Estimates, from a fitted model

Columns: ML-estimated elastic stiffness constant C11 [GPa]; ML-estimated linear expansion coefficient [10⁻⁶/K]
EuTi₀.₉₃Nb₀.₀₇O₃: 315 9
B₂Co₂SiY: 316 9
Al₀.₉₄Sc₀.₀₆As: 107 4.5
BrLu: 71 20
HfCu: 167 10